Estimated by a model fitted to DFT

| Compound | Symmetry | Case | Method | Result |
|---|---|---|---|---|
| diamond cubic Si | Fd-3m | Cu interstitial paired with a Mn interstitial | ML-estimated HSE06 | binding energy of the neutral pair 0.87 eV |
| 3C-SiC | F-43m | Be on Si's site next to vanadium (V, which isn't a vacancy) on Si's site | surrogate HSE | complex binding energy for (Be_Si–vanadium_Si)⁰ from Be_Si⁻¹ + vanadium_Si⁺¹ (isolated defects minus complex) 0.73 eV |